Machine-learning estimates, not calculations

{"formula": "C-type Sc2O3", "case": "S on O's site next to a vacancy of Sc", "xc": "ML-HSE06", "remark": "shallow levels aren't counted", "-1/-3 ionization level above the VBM [eV]": 3.23}
{"formula": "theta-Al2O3", "case": "H_i interstitial beside Sr replacing an Al atom", "xc": "ML-predicted HSE06", "remark": "shallow levels aren't counted", "transition level above valence band (+1/0) [eV]": 0.68}
{"formula": "monoclinic HfO2", "case": "Ca substituting for Hf next to interstitial N", "xc": "surrogate HSE06", "remark": "shallow levels aren't counted", "ε(+1/0) referenced to the valence band edge [eV]": 1.61}
{"formula": "4H-SiC", "case": "nearest-neighbour pair of substitutional S on the Si site and an extra O atom between lattice sites", "xc": "ML-HSE06", "remark": "shallow levels aren't counted", "+2/0 charge-state transition energy above the VBM [eV]": 1.19}
{"formula": "germanium", "case": "C at an interstitial site immediately neighbouring one Te atom in place of a host Ge atom", "xc": "ML-predicted HSE06", "remark": "shallow levels aren't counted", "transition level above valence band (+2/+1) [eV]": 0.2}
{"formula": "α-GaN", "case": "nearest-neighbour pair of a single Cu interstitial and a single C atom replacing N", "xc": "ML-estimated HSE06", "remark": "shallow levels aren't counted", "transition level above valence band (+2/+1) [eV]": 0.16}
{"formula": "bixbyite Y2O3", "case": "Nb at a site normally held by Y in the first coordination shell of the Sc_Y substitutional defect", "xc": "ML-predicted HSE06", "remark": "shallow levels aren't counted", "E(0/-1) − E_VBM [eV]": 5.31}
{"formula": "2H-WS2", "sg": "P63/mmc", "case": "Se_S-W_S pair", "xc": "estimated HSE06", "remark": "shallow levels aren't counted", "ε(0/-1) above the valence band maximum [eV]": 1.21}
{"formula": "C", "sg": "Fd-3m", "case": "Cl_C-Fe_i complex", "xc": "ML-HSE06", "remark": "shallow levels aren't counted", "transition level for 0/-1 relative to the VBM [eV]": 3.6}
{"formula": "rutile SnO2", "case": "one Ge atom in place of a host Sn atom as a nearest neighbour of a single S atom replacing O", "xc": "surrogate HSE06", "remark": "shallow levels aren't counted", "location of ε(+4/+2) above the valence band edge [eV]": 1.02}
{"formula": "anatase TiO2", "case": "complex of Ba substituting for Ti and a H_i interstitial", "xc": "ML-estimated HSE06", "remark": "shallow levels aren't counted", "location of ε(+1/-1) above the valence band edge [eV]": 1.53}
{"formula": "diamond cubic Si", "sg": "Fd-3m", "case": "La substituting for Si next to a single Co interstitial", "xc": "ML-predicted HSE06", "remark": "shallow levels aren't counted", "transition level above valence band (+2/+1) [eV]": 0.22}